Estimates for ideal, clean interfaces

cubic C(111) on Ba3W2O9(11-20) by estimated r2SCAN+rVV10 => separation work 0.46 J m-2
Hf2Si(211) on Ti2GaC(0001) by estimated r2SCAN+rVV10 => separation work 4.12 J m-2
CoSi(100) on Ca(100) by estimated r2SCAN+rVV10 => separation work 2.25 J m-2
TaIr3(110) on Pd2B(101) by estimated r2SCAN+rVV10 => separation work 4.56 J m-2
Pm-3m BaSnO3(100) on Fm-3m RbH(110) by estimated r2SCAN+rVV10 => separation work 1.67 J m-2
Ca4As2O(101) on KErTe2(10-11) by estimated r2SCAN+rVV10 => separation work 0.95 J m-2
Sb(0001) on PtGe(001) by estimated r2SCAN+rVV10 => separation work 0.77 J m-2
Rh(110) on PtSn(10-11) by estimated r2SCAN+rVV10 => separation work 3.72 J m-2
MoP(10-11) on Ba2Nb5O9(001) by estimated r2SCAN+rVV10 => separation work 1.91 J m-2
tetragonal YSi2(101) on Y2C(0001) by estimated r2SCAN+rVV10 => separation work 2.63 J m-2
Ru(10-11) on CaAg(010) by estimated r2SCAN+rVV10 => separation work 2.77 J m-2
TaO2(100) on SrHg(100) by estimated r2SCAN+rVV10 => separation work 1.73 J m-2
Cu3Al(021) on TaNi3(001) by estimated r2SCAN+rVV10 => separation work 4.37 J m-2
WB2(10-12) on TaS2(0001) by estimated r2SCAN+rVV10 => separation work 1.46 J m-2
P4/mmm MnPd(110) on P6/mmm YGa2(0001) by estimated r2SCAN+rVV10 => separation work 2.94 J m-2
F-43m GaP(100) on F-43m GaN(100) by estimated r2SCAN+rVV10 => separation work 2.81 J m-2
Ag2GeS3(100) on Ca4Bi2O(001) by estimated r2SCAN+rVV10 => separation work 0.96 J m-2
P63/mmc Hf(10-11) on P63/mmc K3P(10-10) by estimated r2SCAN+rVV10 (remark: this method failed a lab check: work of separation) => separation work 1.14 J m-2
Cu(100) on Au(100) by estimated r2SCAN+rVV10 => separation work 3.09 J m-2
hexagonal NbN(10-12) on Bi2O2Se(103) by estimated r2SCAN+rVV10 (remark: this method failed a lab check: work of separation) => separation work 2.69 J m-2
CoGa3(001) on Ni(111) by estimated r2SCAN+rVV10 => separation work 3.43 J m-2
ZnGa2O4(110) on AgTaF6(001) by estimated r2SCAN+rVV10 => separation work 0.95 J m-2
Fd-3m HfMo2(111) on F-43m CdTe(100) by estimated r2SCAN+rVV10 (remark: this method failed a lab check: work of separation) => separation work 2.73 J m-2
PaIr3(111) on TiAlN2(110) [rock salt (100)] by estimated r2SCAN+rVV10 => separation work 2.64 J m-2
ZrSi2(010) on MgTe2O5(001) by estimated r2SCAN+rVV10 (remark: this method failed a lab check: work of separation) => separation work 2.33 J m-2
InI(010) on InNbO4(11-1) by estimated r2SCAN+rVV10 => separation work 0.47 J m-2
bcc W(100) on Au(110) by estimated r2SCAN+rVV10 => separation work 3.89 J m-2
Nb(110) on P(010) by estimated r2SCAN+rVV10 (remark: this method failed a lab check: work of separation) => separation work 3.15 J m-2
P-6m2 ZrTe(10-11) on Fm-3m NdN(100) by estimated r2SCAN+rVV10 (remark: this method failed a lab check: work of separation) => separation work 1.64 J m-2
Sr2ZnN2(001) on CuBr(110) by estimated r2SCAN+rVV10 => separation work 0.88 J m-2
wurtzite CuI(10-10) on BaPdS2(010) by estimated r2SCAN+rVV10 => separation work 0.35 J m-2
C2/m NbSb2(20-1) on Fm-3m Au(111) by estimated r2SCAN+rVV10 => separation work 1.61 J m-2